Crystal  Method  Remark  Valence-band offset (first layer minus the second layer) [eV]
In0.5625Al0.1875Ga0.25As0.75Sb0.25/HgxCd1−xSe (x = 0.6875) heterostructure (substrate: InAs(001))  ML-HSE06 + SOC  this method failed a lab check  0.40
Si1−xGex (x = 0.5)/Pt heterostructure (substrate: Si0.75Ge0.25(001))  ML-HSE06 + SOC  this method failed a lab check  0.31
GaAs1−xSbx (x = 0.625)/GaSb heterostructure (substrate: GaSb(001))  ML-HSE06 + SOC  this method failed a lab check  -0.04
ZnO/InxAl1−xN (x = 0.25) heterostructure (substrate: AlN(0001))  ML-HSE06 + SOC  this method failed a lab check  0.28